Machine-learning estimates for materials that may not exist.

compound; symmetry; system; theory; result
SrLa3Y3HfO12; P1; temperature: 300; ML-r2SCAN; isotopically pure average lattice thermal conductivity at room temperature (r2SCAN, BTE) 2.3 W/m·K
triclinic Ga6Si3Te5S10; #2; at T = 300 K; ML-r²SCAN+rVV10; κ_lat without phonon-isotope scattering 2.5 W/m·K
Rb3Al3OSe4S; P-1; -; ML-r2SCAN; isotopically pure average lattice thermal conductivity at room temperature (r2SCAN, BTE) 0.5 W/m·K
tetragonal Al2SiO5; #82; at T = 300 K; ML-r2SCAN; κ_lat without phonon-isotope scattering 18 W/m·K
rhombohedral K5Bi4SbS10; #166; at T = 300 K; ML-r²SCAN+rVV10; κ_lat without phonon-isotope scattering 1.2 W/m·K
trigonal BiSiAsO6; #149; temperature: 300; ML-r2SCAN; isotopically pure average lattice thermal conductivity at room temperature (r2SCAN, BTE) 9 W/m·K
tetragonal RbLiSe; #129; at T = 300 K; ML-r2SCAN; κ_lat without phonon-isotope scattering 2.4 W/m·K
monoclinic IrIn2ScTe2; #9; temperature: 300; ML-r²SCAN+rVV10; isotopically pure average lattice thermal conductivity at room temperature (r2SCAN, BTE) 2.0 W/m·K